# A fitted model's guesses for materials that may not exist

formula & space group & method & isochoric specific heat at 298 K [J/(g K)] \\
\hline
orthorhombic BaScAgTe$_3$ & #63 & ML-r²SCAN+rVV10 & 0.217 \\
hexagonal Ni$_2$W$_3$O$_8$ & #186 & ML-r²SCAN+U & 0.302 \\
Lu$_2$MnS$_4$ thiospinel & - & ML-r²SCAN & 0.303 \\
orthorhombic RbMgSmSe$_2$ & #67 & ML-r²SCAN+rVV10 & 0.284 \\
hexagonal La$_3$AgSiTe$_7$ & #173 & ML-r²SCAN+rVV10 & 0.201 \\
trigonal Ba$_3$ZrTi$_2$O$_9$ & #164 & ML-r²SCAN & 0.415 \\
tetragonal Sr$_2$Cd$_3$Sn$_3$As$_3$P$_{19}$ & #111 & ML-r²SCAN & 0.394 \\
Sc2PN & P4/mmm & ML-r²SCAN & 0.613 \\